formula, space group, case, theory, remark, result
V₂CuNiO₇, C2, -, ML-r2SCAN+U, -, hole effective mass 9 m_e
Zr₅TaPt₆, Amm2, -, ML-DFT-r2SCAN, -, estimated electronic band gap 0.0 eV
CaMgSbF, P4/nmm, Co incorporated on the Mg sublattice, ML-DD-RSH-CAM, further charges may be stable, (-/0) level relative to the valence band maximum 1.0 eV
CaSn(AlO₃)₂, R3̄, Ti incorporated on the Al sublattice, ML-r2SCAN with HSE06 band edges, further charges may be stable, (-/0) level relative to the valence band maximum 5.7 eV
amorphous 68.9Al₂O₃-19.8Ta₂O₅-11.3SiO₂ (mol%), -, -, ML-DFT-r2SCAN, a learned potential made the glass, ΔE_form -3.1 eV/atom
amorphous Si₁₅Se₁₁S₇₄, -, -, ML-r2SCAN+D3, a learned potential made the glass, estimated bandgap without tail states 2.5 eV
Ca(PH₂SbO₃)₂·4H₂O, C2/c, -, ML-r2SCAN+rVV10, -, ΔE_f -1.4 eV/atom
Ca₃Al₂P₄, Imm2, -, "ML-r2SCAN, without spin-orbit coupling, averaged at 300 K, over all directions", -, average hole effective mass 0.5 m_e
"Ta₃Ag electrode on amorphous zirconia, with 7 interfacial O atoms per nm²", -, -, ML-DFT-r2SCAN, a learned potential made the glass; this method failed a lab check, effective metal work function 4.0 eV
Ti₃Hf₄N₂, P3̄m1, -, ML-DFT-r2SCAN, -, shear modulus 74 GPa
Zn0.4375Cd0.5625Se/Cd0.6875Mg0.3125S0.125Se0.875 on InP(001), -, -, ML-HSE06 + SOC, this method failed a lab check, valence band offset of Zn₀.₄₃₇₅Cd₀.₅₆₂₅Se with respect to Cd₀.₆₈₇₅Mg₀.₃₁₂₅S₀.₁₂₅Se₀.₈₇₅ 0.2 eV
indium antimonide (111)B/YCuS₂ (001) stack, -, -, ML-r2SCAN+rVV10, this method failed a lab check, work of separation W_sep 0.4 J/m²
BaCuTeO₆, P312, (112̄0) slab, ML-DFT-r2SCAN, -, VBM depth below vacuum 6.3 eV
Na₂PuMn₂Te₂SeS₂, P1, -, ML-DFT-r2SCAN, -, effective mass of electrons 11 m_e
GeTeWSe₂O₁₁, P2₁, -, ML-r2SCAN+rVV10, -, effective mass of electrons 2.2 m_e
Cd₅Si₃F, I4/mcm, (100) slab, ML-DFT-r2SCAN, -, surface energy 0.5 J/m²
Cr₄CP₂, P6̄2m, "neutral missing C atom, carbon chemical potential at its upper limit", ML-DFT-r2SCAN, -, ΔE_f 1.0 eV
Sn₂H₃Br₃OS, P1̄, -, ML-r2SCAN+rVV10, -, ΔE_f -0.8 eV/atom
RuGe3In4, P4/mmm, -, ML-DFT-r2SCAN, -, incompressibility 75 GPa
Cmcm VB(010) on P-1 Mg2V2O7(001), -, -, ML-r2SCAN+rVV10 with HSE06 band edges, this method failed a lab check, electron Schottky barrier 0.4 eV
La4PtCu3, Pmm2, -, ML-DFT-r2SCAN, -, estimated electronic band gap 0.0 eV
face-centered cubic Rh, -, Te at infinite dilution, ML-DFT-r2SCAN, -, enthalpy of solution from the pure element 0.4 eV
Ag₂In₂SeS₃, C2, Sc incorporated on the Ag sublattice, ML-DFT-HSE06, further charges may be stable, (0/+) level relative to the valence band maximum 1.4 eV
Cr in Ti at 750 K, -, -, ML-DFT-r2SCAN, -, ΔG_seg (bulk → GB) -0.2 eV